Estimated by a model fitted to DFT

ML-estimated DFT-r2SCAN predicts that diffusion of the As_{N}-V_{N} complex in AlN in P6_3mc, #186 (wurtzite, -1 charge state) has a migration barrier of 4.89 eV.

ML-DFT-HSE06 predicts that Sn_{i} migration in ZnSe in F-43m, #216 (zinc-blende, +2 charge state) has a migration barrier of 1 eV.

surrogate DFT-HSE06 gives Na migration by the interstitial mechanism in YOF in R-3m (rhombohedral, charge +1) a migration barrier of 1.92 eV.

ML-estimated DFT-r2SCAN gives diffusion of the Ni_{Hf}-V_{Hf} complex in HfO2 in Pca2_1, #29 (polar orthorhombic, -2 charge state) a migration barrier of 2.96 eV.

ML-DFT-HSE06 predicts that Cr_{i} migration in WSe2 in P6_3/mmc, #194 (bulk 2H, +1 charge state) has a migration barrier of 0.98 eV.

estimated DFT-HSE06 gives Nb_{i} migration in Si in Fd-3m, #227 (diamond-cubic, +1 charge state) a migration barrier of 2.04 eV.

ML-predicted DFT-r2SCAN predicts that Sb_{i} migration in TiO2 in P4_2/mnm, #136 (rutile, +3 charge state) has a migration barrier of 1.5 eV.

estimated DFT-r2SCAN predicts that diffusion of the Y_{Be}-V_{Be} complex in BeO in P6_3mc, #186 (wurtzite, -1 charge state) has a migration barrier of 2.48 eV.